# Output of a DFT surrogate (not simulated directly)

At the ML-DD-RSH-CAM level, Tb substituting for Hf in orthorhombic HfSnS₃ (Pnma, #62) (remark: further charges may be stable; 4f levels left out) shows a (1-/0) defect level below the bottom of the conduction band of 1.71 eV.
According to ML-DD-RSH-CAM, a Bi vacancy in orthorhombic Ba₂SrBi₂ (Cmc2₁, #36) (remark: further charges may be stable) has a (1-/0) defect level below the bottom of the conduction band of 0.01 eV.
At the ML-r2SCAN+rVV10 with HSE06 band edges level, Co on Sc's site in Sc6GaBN8 (R3m) (remark: further charges may be stable) shows a (1-/0) defect level below the bottom of the conduction band of 1.21 eV.
At the ML-r2SCAN with HSE06 band edges level, interstitial F in MgYF5 (C2/c) (remark: further charges may be stable) shows a (1-/0) defect level below the bottom of the conduction band of 6.78 eV.
At the ML-r2SCAN with HSE06 band edges level, N on O's site in ZnSb2O6 (P42/mnm) (remark: further charges may be stable) shows a (1-/0) defect level below the bottom of the conduction band of 0.36 eV.
At the ML-HSE level, antisite Te on the Pt sublattice in cubic Sr₂PtTe (Fm-3m, #225) (remark: further charges may be stable) shows a (1-/0) defect level below the bottom of the conduction band of 0.01 eV.
At the ML-HSE level, a Sn vacancy in tetragonal SnZrO₄ (I4₁/a, #88) (remark: further charges may be stable) shows a (1-/0) defect level below the bottom of the conduction band of 3.16 eV.
According to ML-DD-RSH-CAM, Y substituting for Ge in orthorhombic germanium monoselenide (Pnma, #62) (remark: further charges may be stable) has a (1-/0) defect level below the bottom of the conduction band of 0.01 eV.
At the ML-HSE level, Li on Be's site in BeGeAs2 (I-42d) (remark: further charges may be stable) shows a (1-/0) defect level below the bottom of the conduction band of 1.31 eV.
At the ML-r2SCAN with HSE06 band edges level, N substituting for Se in tetragonal Zn₂TeSe (I-42d, #122) (remark: further charges may be stable) shows a (1-/0) defect level below the bottom of the conduction band of 2.25 eV.
According to ML-r2SCAN with HSE06 band edges, Li substituting for Zn in orthorhombic BaZn₂As₂ (Pnma, #62) (remark: further charges may be stable) has a (1-/0) defect level below the bottom of the conduction band of 0.78 eV.
According to ML-DD-RSH-CAM, S vacancy in Na2Zr2MnS4O2 (C2/m) (remark: further charges may be stable) has a (1-/0) defect level below the bottom of the conduction band of 0.38 eV.
According to ML-r2SCAN with HSE06 band edges, Ni substituting for Mg in cubic magnesium germanide (Fm-3m, #225) (remark: further charges may be stable) has a (1-/0) defect level below the bottom of the conduction band of 0.32 eV.
According to ML-r2SCAN+rVV10 with HSE06 band edges, Br substituting for S in monoclinic P₂S₇ (P2₁/c, #14) (remark: further charges may be stable) has a (1-/0) defect level below the bottom of the conduction band of 1.14 eV.
According to ML-HSE, N on S's site in Sr2B4S13 (P21/c) (remark: further charges may be stable) has a (1-/0) defect level below the bottom of the conduction band of 1.94 eV.
According to ML-HSE, a F vacancy in monoclinic SrZr₂F₁₀ (C2/c, #15) (remark: further charges may be stable) has a (1-/0) defect level below the bottom of the conduction band of 0.49 eV.
At the ML-r2SCAN with HSE06 band edges level, Rb vacancy in Rb8Ta6O19 (R-3) (remark: further charges may be stable) shows a (1-/0) defect level below the bottom of the conduction band of 4.10 eV.
According to ML-DD-RSH-CAM, N substituting for Se in triclinic Ga₂HgPdSe₄ (P-1, #2) (remark: further charges may be stable) has a (1-/0) defect level below the bottom of the conduction band of 1.11 eV.
According to ML-DD-RSH-CAM, the H interstitial in trigonal Nb₃SBr₇ (P3m1, #156) (remark: further charges may be stable) has a (1-/0) defect level below the bottom of the conduction band of 0.40 eV.
At the ML-DD-RSH-CAM level, N on Ga's site in GaN (P63mc) (remark: further charges may be stable) shows a (1-/0) defect level below the bottom of the conduction band of 1.13 eV.
According to ML-DD-RSH-CAM, Ni substituting for Al in hexagonal Al₃GaGe₂S₂ (P6₃mc, #186) (remark: further charges may be stable) has a (1-/0) defect level below the bottom of the conduction band of 1.07 eV.
At the ML-HSE level, As on Se's site in Ba2P2Se6 (P21/c) (remark: further charges may be stable) shows a (1-/0) defect level below the bottom of the conduction band of 1.82 eV.
At the ML-HSE level, Pd substituting for Zr in cubic Sr₆ZrO₈ (Fm-3m, #225) (remark: further charges may be stable) shows a (1-/0) defect level below the bottom of the conduction band of 2.44 eV.
At the ML-DD-RSH-CAM level, an O vacancy in rhombohedral Ba₂Mg(GdO₃)₂ (R-3m, #166) (remark: further charges may be stable) shows a (1-/0) defect level below the bottom of the conduction band of 0.71 eV.
At the ML-HSE level, F substituting for Ca in orthorhombic CaPd₂SnS₄ (I222, #23) (remark: further charges may be stable) shows a (1-/0) defect level below the bottom of the conduction band of 0.90 eV.
At the ML-r2SCAN with HSE06 band edges level, vanadium substituting for Sn in tetragonal MgSnO₂ (I-42d, #122) (remark: further charges may be stable) shows a (1-/0) defect level below the bottom of the conduction band of 0.01 eV.
According to ML-HSE, Li on Be's site in Cu2BeGeSe4 (I-42m) (remark: further charges may be stable) has a (1-/0) defect level below the bottom of the conduction band of 0.75 eV.
According to ML-HSE, Zn substituting for Cu in cuprite (copper(I) oxide) (remark: further charges may be stable) has a (1-/0) defect level below the bottom of the conduction band of 0.16 eV.
At the ML-HSE level, Li substituting for Cd in cubic Cd₃BeS₄ (P-43m, #215) (remark: further charges may be stable) shows a (1-/0) defect level below the bottom of the conduction band of 2.34 eV.
At the ML-HSE level, Ag on Cd's site in AgCdAlSe3 (Cm) (remark: further charges may be stable) shows a (1-/0) defect level below the bottom of the conduction band of 1.15 eV.
According to ML-HSE, Cr substituting for Sn in hexagonal BaSnSi₃O₉ (P-6c2, #188) (remark: further charges may be stable) has a (1-/0) defect level below the bottom of the conduction band of 3.56 eV.
At the ML-HSE level, a Co vacancy in triclinic Rb₃Co₃P₂S₈ (P1, #1) (remark: further charges may be stable) shows a (1-/0) defect level below the bottom of the conduction band of 1.62 eV.